These calculated values have been blurred a little, so none is exact

[approximate HSE06] 3C-SiC (F-43m), N atom occupying a C site next to a V_C vacancy: +1/0 level, VBM-referenced = 1.91 eV
[approximate HSE06] beta-Ga2O3 (C2/m), Ca on Ga's site next to In on Ga's site: (+1/0) level measured from the valence band maximum = 1.09 eV